compound  space group  case  method  remark  result
Ta$_{2}$NbTe$_{6}$  C2/m  -  ML-r²SCAN+D4  -  modulus of rigidity 21 GPa
Pt$_{3}$CuBe$_{4}$  Im$\bar{3}$m  -  ML-MS2  -  enthalpy of formation -0.6 eV per atom
In$_{7}$BN$_{8}$  P$\bar{1}$  nitrogen vacancy (V$_{\mathrm{N}}$)  ML-HSE06  further charges may be stable  (0/+) thermodynamic transition level above the valence band edge 1.2 eV
Y4Mg2PtO7  P21/m  -  ML-r²SCAN+U  -  enthalpy of formation -3.3 eV per atom
Al$_{6}$Sn$_{5}$  R$\bar{3}$c  -  ML-HSE06  -  enthalpy of formation 0.2 eV per atom
CuGeSbAs  R3m  (0001) surface  ML-r²SCAN+rVV10  -  γ$_{surf}$ 0.6 J m⁻²
Al2HfO5  Cmcm  (021) surface, from the bulk band edges  ML-HSE06  -  ionisation energy 7.8 eV
Pnma MoGe$_{2}$(100)/Pmn2$_{1}$ Ag$_{3}$AsS$_{4}$(110) junction  -  -  ML-r²SCAN+rVV10  this method failed a lab check  ideal work of separation 1.5 J m⁻²